# Values estimated by a neural network for materials that may not exist (not calculations)

tetragonal Nb$_4$Rh$_5$Zn (P4/mmm, #123) by ML-DFT (r2SCAN) -> spectral width of the hyperbolic regime 0.00 eV
trigonal P$_2$Sc$_3$Se (P$\bar{3}$m1, #164) by ML-DFT (r2SCAN) -> spectral width of the hyperbolic regime 0.22 eV
Sr5PtAl4 (P4/mmm) by ML-DFT (r2SCAN) -> spectral width of the hyperbolic regime 0.00 eV
La3NiGe (P21/m) by ML-DFT (r2SCAN) -> spectral width of the hyperbolic regime 0.00 eV
rhombohedral Pt$_6$Se$_2$Y$_3$ (R$\bar{3}$m, #166) by ML-DFT (r2SCAN) -> spectral width of the hyperbolic regime 0.00 eV
hexagonal EuPt$_2$Si (P6$_2$22, #180) by ML-DFT (r2SCAN) -> spectral width of the hyperbolic regime 0.00 eV
orthorhombic Ni$_3$Sc$_4$Sn (Imm2, #44) by ML-DFT (r2SCAN) -> spectral width of the hyperbolic regime 0.00 eV
tetragonal Ge$_6$LaNi$_4$Rh$_4$ (I4/mmm, #139) by ML-DFT (r2SCAN) -> spectral width of the hyperbolic regime 0.00 eV
tetragonal Au$_3$CuNi$_2$ (P4/mmm, #123) by ML-DFT (r2SCAN) -> spectral width of the hyperbolic regime 0.00 eV
orthorhombic C$_4$GeNb$_6$ (Cmcm, #63) by ML-DFT (r2SCAN) -> spectral width of the hyperbolic regime 0.00 eV
Ti2Cu4InAl (P4/mmm) by ML-DFT (r2SCAN) -> spectral width of the hyperbolic regime 0.00 eV
monoclinic Ge$_3$La$_2$Rh$_2$ (C2/m, #12) by ML-DFT (r2SCAN) -> spectral width of the hyperbolic regime 0.00 eV
tetragonal Bi$_3$CuTi$_2$ (P$\bar{4}$m2, #115) by ML-DFT (r2SCAN) -> spectral width of the hyperbolic regime 0.00 eV
tetragonal CuY$_5$ (P4/mmm, #123) by ML-DFT (r2SCAN) -> spectral width of the hyperbolic regime 0.00 eV
monoclinic LaMg$_{10}$Pd$_2$ (P2/m, #10) by ML-DFT (r2SCAN) -> spectral width of the hyperbolic regime 0.00 eV
tetragonal Ca$_2$NbRh$_9$ (P4/mmm, #123) by ML-DFT (r2SCAN) -> spectral width of the hyperbolic regime 0.00 eV